Approximate values: calculated results with some random noise added.

The approximate HSE06 hybrid DFT prediction for the migration barrier within the (0 0 1) plane of interstitial K diffusion in bulk 2H-MoS₂ (P6₃/mmc, singly positive) (remark: r2SCAN's barrier changed by -0.35 eV from the smaller supercell to the larger, so it may not be converged in the cell's size) is about 1.5 eV.
In the approximate r2SCAN meta-GGA description of a complex of N on a lattice site and Sn on a lattice site in Ge-I, the (+1/0) defect level above the top of the valence band is -0.49 eV.
We consider Pmc21 ScAlN2(110) [wurtzite (10-10)] on R-3m NaLuS2(0001), for which the approximate r²SCAN+rVV10 work of separation W_sep is 0.76 J m⁻².
For the work of separation W_sep for Fm-3m Ni(100) on a P4/nmm PrSF(001) substrate (remark: this method failed a lab check: work of separation), the approximate r²SCAN+rVV10 value is about 2.0 J m⁻².
